Machine-learned estimates follow: all values approximate what the named method would give, and none is a calculation or measurement. Some random noise has been added.

With exchange and correlation described by ML-r2SCAN meta-GGA, the work of adhesion (energy per area to part the interface into relaxed surfaces, leaving the impurity where the energy is lower) for the Ga (010)/WSi-terminated W5Si3 (110) (W5Si3 type) interface with 4.0 atoms/nm² of oxygen (remark: not checked against measurements) is 2.2 J m-2.
When germanium at a site normally held by Si sitting between the Cd film and the Si (100) surface (remark: an idealized interface) is treated with ML-r2SCAN meta-GGA, the segregation energy (minimum dopant energy over interface sites minus its energy within the semiconductor) is -0.30 eV.
The bulk-to-interface segregation energy obtained with ML-r2SCAN meta-GGA for the Bi_Si substitutional defect sitting between the MoN film and the Si (100) surface (remark: an idealized interface) is -0.5 eV.
Property: pair binding energy for neutral pair from neutral constituents (isolated defects minus complex); system: a Si_{O}-V_{O} pair in B4 zinc oxide; ML-HSE06 hybrid DFT value: 1.56 eV.
The relaxed separation work for an interface holding 4.9 atoms/nm² of chlorine between W (110) and WSi2 (101) (molybdenum disilicide type) (remark: this method has passed no lab check, and failed one on pairs that react), according to ML-r2SCAN+rVV10, is 1.34 J m-2.
The ML-HSE06 hybrid DFT result for the Eb (energy cost of separating the pair) for neutral defects of a substitutional hafnium impurity at the tungsten site neighboring a fluorine interstitial in 2H-tungsten diselenide is 0.9 eV.
If ML-r2SCAN meta-GGA is used for substitutional bismuth at the interface of TaC on Ge (110) (remark: an idealized interface), the resulting segregation energy per atom (most stable interface position minus a position inside the semiconductor) is -1.3 eV.
The separation energy per unit area (after relaxation, impurity kept on the side that minimizes the energy) for the Co (0001)/TaN-terminated Ta2N (-12-11) (ε-Fe2N type) stack with an amount of phosphorus equivalent to 0.37 ML between the layers (remark: this method has passed no lab check, and failed one on pairs that react), according to ML-r2SCAN+rVV10, is about 3.4 J m-2.
If ML-r2SCAN+rVV10 is used for Cd (0001) on ZrO2 (101) (tetragonal zirconia structure) with carbon at 11.0 atoms per nm² trapped beneath the film (remark: this method failed a lab check: a work of adhesion's change between two substrates), the resulting relaxed work of separation (cost per unit area of detaching the film, with the impurity on the more favourable face) is 0.49 J m-2.
The overall cluster binding energy (all species neutral, positive when more stable than the fully separated parts) that ML-HSE06 hybrid DFT assigns to the Be2SeV cluster in Si-I is about 5.8 eV.
Checked the ML-HSE06 hybrid DFT pair binding energy (neutral defects, positive = bound) for the Cr–Ti complex (Cr_{i}–Ti_{Ga}) in beta-Ga2O3 and got about 0.3 eV.
